F in the Ag matrix (T = 550 K) was studied in ML-r2SCAN, where its GB segregation free energy equals -0.62 eV.